LiMnH2P2O8 [C2/c] was studied in ML-r²SCAN+U and HSE06, where its static permittivity equals 6.9.